Compound; Space group; Case; Theory; Remark; Result
palladium platinum antimonide (PdPtSb2); P-3m1; -; ML-r2SCAN meta-GGA; -; K0 126 GPa
C17H11N3; P-1; -; ML-r2SCAN+rVV10; -; K0 12.7 GPa
ScNb3N4; Pm-3m; (100) surface; ML-RPBE; -; RPBE adsorption energy of N 0.37 eV
K6Ti2OS6; Pmmn; -; ML-r2SCAN+rVV10; -; shear modulus μ 12.4 GPa
film of Pt(111) on TiGe2(010), coincidence cell 3; -; -; ML-r2SCAN+rVV10; this method failed a lab check; work of separation (WoS) 3.90 J m-2
C4H4Li2O6; C2221; -; ML-HSE06 hybrid DFT; -; clamped-ion dielectric permittivity ε(∞) 2.33
AgScTeSe; I212121; Te(Se), at the chemical potential limit most favorable to the defect; ML-r2SCAN+rVV10 with HSE06 band edges; further charges may be stable; formation energy for EF in the middle of the band gap 0.00 eV
C8H18Cl2N2O2Zn; P-1; -; ML-r2SCAN+rVV10; -; conduction-band effective mass 2.33 m_e
MgCd2S3; Imm2; Er on Cd's site, in the growth that favours it most; ML-r2SCAN with HSE06 band edges; further charges may be stable; formation energy for EF in the middle of the band gap 0.38 eV
calcium indium sulfide (CaIn2S4); R-3m; -; ML-HSE06+D3; -; E_form -1.15 eV/atom
AgZn2AlS4; I-42m; Ni on Ag's site; ML-r2SCAN with HSE06 band edges; further charges may be stable; E(0/+) - E_VBM 1.21 eV
Mn2HS2 bilayer; -; -; ML-r2SCAN+rVV10; this method failed a lab check; reversible work of separation per unit interface area 0.362 J m-2
Ga0.6Er0.4O1.09N0.27/GaN heterojunction; -; -; ML-r2SCAN with hybrid band edges; "a learned potential made the glass; this method failed a lab check; 4f levels left out"; barrier height for electrons going from GaN to Ga0.6Er0.4O1.09N0.27 0.66 eV
Mn2Mo4Pt3Rh18 intermetallic; P63mc; -; ML-r2SCAN meta-GGA; -; predicted band-gap energy 0.00 eV
rhodium tin fluoride (RhSn3F3); C2; -; ML-r2SCAN+rVV10; -; mh 0.94 m_e
Co19Si8B4; C2; -; ML-r2SCAN meta-GGA; -; resistivity ρ at 300 K 81 μΩ-cm
a-Ta-Ge-Al-Pb-O (cation ratio Ta:Ge:Al:Pb = 61:16:14:9); -; -; ML-r2SCAN+rVV10; a learned potential made the glass; formation energy -2.76 eV/atom
barium manganese fluoride (Ba2MnF7); P21; -; ML-r2SCAN+U; -; predicted band-gap energy 2.13 eV
CrFeSb2; Pmm2; -; ML-r2SCAN meta-GGA; -; K0 67 GPa
Sb(0001) in contact with LaGaO3(120); -; -; ML-r2SCAN+rVV10 with HSE06 band edges; -; n-SBH 2.41 eV
NOF; R-3; -; ML-r2SCAN+rVV10; -; predicted band-gap energy 3.86 eV
thallium tantalum oxide (TlTa3O8); P21/c; -; ML-r2SCAN meta-GGA; -; total (electronic + ionic) dielectric constant 39.6
junction between β-Al0.75Ga1.25O3 and β-In0.5Ga1.5O3, (010) orientation, at the in-plane lattice constant of β-AlGaO3; -; -; an ML model of a dielectric-dependent hybrid + spin-orbit coupling; this method failed a lab check; barrier height for holes going from β-Al0.75Ga1.25O3 to β-In0.5Ga1.5O3 -0.10 eV
β-Hf; -; gallium dissolved at low concentration; ML-r2SCAN meta-GGA; -; dissolution energy from the elemental solute -0.62 eV
P-6m2 WN(10-10) on Fd-3m LaNi2(110); -; -; ML-r2SCAN+rVV10; this method failed a lab check; work of separation (WoS) 2.78 J m-2
junction between Sr0.5Pb0.5TiO3 and KNbO3, (001) orientation, at the in-plane lattice constant of NdGaO3; -; -; an ML model of a dielectric-dependent hybrid + spin-orbit coupling; this method failed a lab check; barrier height for electrons going from Sr0.5Pb0.5TiO3 to KNbO3 -0.71 eV
CoRhBi; Cmcm; -; ML-r2SCAN+rVV10; -; shear modulus μ 34.0 GPa
a-Sr-Ta-O (cation ratio Sr:Ta = 55:45); -; -; ML-r2SCAN+rVV10; a learned potential made the glass; Young's modulus (Y) 64 GPa
PoS2; P63/mmc; Tm on Po's site; ML-r2SCAN+rVV10 with HSE06 band edges; "further charges may be stable; 4f levels left out"; E(-/0) - E_VBM 0.17 eV
thallium silver yttrium chloride (TlAgYCl5); P-43m; -; ML-r2SCAN+rVV10; -; shear modulus μ 6.2 GPa
Zn0.9Zr0.1O1.1/Ge heterojunction; -; -; ML-r2SCAN with hybrid band edges; "a learned potential made the glass; this method failed a lab check"; barrier height for electrons going from Ge to Zn0.9Zr0.1O1.1 0.35 eV
amorphous Al-doped ZrO2 (8 cation % Al); -; -; ML-r2SCAN+rVV10; a learned potential made the glass; formation energy -3.63 eV/atom